Machine-learning estimates, not calculations

At the ML-r2SCAN+rVV10 level, P42/m PdS(001) on P4/nmm LaCuOS(001) shows a work of interfacial separation of 1.51 J/m2.
At the ML-r2SCAN+rVV10 level, Ag3PS4(100)/OsSb2(101) shows a work of interfacial separation of 1.28 J/m2.
At the ML-r2SCAN+rVV10 level, MoB2(01-12)/CuBS2(110) (remark: this method failed a lab check: work of separation) shows a work of interfacial separation of 1.69 J/m2.
At the ML-r2SCAN+rVV10 level, Ba(110) on NiSi(210) (MnP structure) (remark: this method has passed no lab check, and failed one on pairs that react) shows a work of separation (WoS) of 2.3 J/m2.
At the ML-r2SCAN+rVV10 level, ThGe(100)/KAuO2(010) (remark: this method failed a lab check: work of separation) shows a work of interfacial separation of 0.28 J/m2.
At the ML-r2SCAN+rVV10 level, Mo3Ga(100)/monoclinic BiVO4(010) (remark: this method failed a lab check: work of separation) shows a work of interfacial separation of 1.95 J/m2.
At the ML-r2SCAN+rVV10 level, FeNi3(100)/NbRu(101) shows a work of interfacial separation of 4.99 J/m2.
According to ML-r2SCAN+rVV10, Mo2C(101)/Nb3Se4(11-20) has a work of interfacial separation of 2.16 J/m2.
At the ML-r2SCAN+rVV10 level, Fm-3m Ar(100) on Fm-3m MgO(100) shows a work of interfacial separation of 0.16 J/m2.
According to ML-r2SCAN+rVV10, Sc5Si3(0001)/Pt2Si3(0001) has a work of interfacial separation of 3.18 J/m2.
According to ML-r2SCAN+rVV10, R-3c GaF3(10-14) on F-43m AlSb(110) has a work of interfacial separation of 1.14 J/m2.
According to ML-r2SCAN+rVV10, Ni5Ge3(110)/cubic GaN(111)A (remark: this method failed a lab check: work of separation) has a work of interfacial separation of 2.81 J/m2.